Rough figures, taken from calculations and perturbed at random.

For the E_mig for 3D diffusion for cobalt hopping between interstitial positions in strontium titanium trioxide (#140, tetragonal, 2+ charge state, unpaired electrons: 1) (remark: The search reached its limit of time before it had tried every likely hop, so a lower path is likelier than usual; If the spin changes on the way, to 3 unpaired electrons, the barrier in r2SCAN could be as low as 1.56 eV; If the spin changes on the way, to 3 unpaired electrons, the barrier in HSE06 could be as low as 1.48 eV), the approximate r²SCAN value is about 1.8 eV.
If approximate r2SCAN+rVV10 is used for the HfN(100) (Fm-3m)/ZnSb(010) (Pbca) interface (remark: this method failed a lab check: work of separation), the resulting work of separation W_sep is about 1.19 J/m2.
At the approximate HSE06 level, the E_mig for 3D diffusion for titanium hopping between interstitial positions in aluminium arsenide (#216, zinc-blende, 1+ charge state, unpaired electrons: 3) is about 2.39 eV.
Our approximate r²SCAN estimate of the pair binding energy (positive = bound) for (As_Si–Sn_Si)′ formed from As_Si′ + Sn_Si^× for the complex formed by tin at the silicon position and arsenic at the silicon position (Sn_Si–As_Si) in α-quartz silicon(IV) oxide (#154) (remark: the host may rearrange around As_Si–Sn_Si(-1)) is about 0.50 eV.
Going by approximate HSE06, the energy change on moving the impurity from bulk silicon to the interface for Cu_i at the Ge/Si(111) heterointerface (1.95×10¹⁴ atoms/cm²) (remark: another sort of site lies lower) should be 0.04 eV.
At the approximate r2SCAN (VASP, relaxed) level, the dopant segregation energy referenced to the bulk for the amorphous Ti0.33(Si,Ge)0.67 contact to Si0.5Ge0.5 with Si replaced by As at film site 7 (sample 4, neighbouring atoms 4 Ti, 2 Ge and 2 Si) is -0.79 eV.
The approximate r²SCAN functional places the energy on the In site in the first atomic layer of In0.5Ga0.5P relative to the main interface site for a substitutional Sc impurity (Ga or In site) at the In0.5Ga0.5P/GaAs(001) interface (1.56×10¹⁴ atoms/cm²) at 0.19 eV.
